Formula	Symmetry	Theory	Resistivity times mean free path along best axis [×10⁻¹⁶ Ω m²]
ZrNb2In2	P4/mbm	ML-r2SCAN	8.7
CoMn3W2	P6_3/mmc, hexagonal	ML-r2SCAN	17.1
Zn5Au4La2	Fmmm, orthorhombic	ML-r2SCAN	17.3
Rh12IrZn12TiZr6	I4/mmm, tetragonal	ML-r2SCAN	18.7
FeMn2LiSr3O10	I4/m, tetragonal	ML-r2SCAN+U	33.3
Al2GaLa	P4/mmm, tetragonal	ML-r2SCAN	12.5
Zn5Mo2	P4/mbm, tetragonal	ML-r2SCAN	16.6
VPd5Y6	Immm, orthorhombic	ML-r2SCAN	16.1
Se2OsPd	Cm	ML-r2SCAN	47.6
Y2Zn3Si3N4	I4mm	ML-r2SCAN	21.3
Ta3HfGe2C2	P3m1, trigonal	ML-r2SCAN	12.8
Sr12Te5Ir2	C2/m, monoclinic	ML-r2SCAN	80
Sr2Pt2Au	C2/c	ML-r2SCAN	23.8
Ga2ZnPdLa	P4/nmm, tetragonal	ML-r2SCAN	11.2
AuNiZrCaSr11	P6_3/mmc, hexagonal	ML-r2SCAN	42.4
CaGaAs	Cmcm	ML-r2SCAN	147
CrNi2Se4	P-1, triclinic	ML-r2SCAN	28.0
Sc4NPd	C2/m	ML-r2SCAN	16.2
ZnSc2MgY	Pmmn, orthorhombic	ML-r2SCAN	19.2
PtRhCo2	P4/mmm, tetragonal	ML-r2SCAN	7.2
Pt3AuPb4	P-3m1	ML-r2SCAN	12.1
Fe4GeB	C2/c	ML-r2SCAN	12.6
ordered Sr0.5Ca0.5As2Pt	P2/m, monoclinic	ML-r2SCAN	48.1
InZn6Au	P-1, triclinic	ML-r2SCAN	9.8
Pd6Mg5	Cmmm, orthorhombic	ML-r2SCAN	12.0
TiTaRh	Cmcm	ML-r2SCAN	8.0
Bi2Au9Ba	R-3m, rhombohedral	ML-r2SCAN	21.8
SnInCu8Y2	P-4m2, tetragonal	ML-r2SCAN	13.2
Zn2Ta3Sr2	C2/m, monoclinic	ML-r2SCAN	14.2
RuNi3Si2	P2_1/m, monoclinic	ML-r2SCAN	14.3
V5Si7Ru	Immm, orthorhombic	ML-r2SCAN	17.7
Ca2Ni3CuP4	P-4m2	ML-r2SCAN	13.9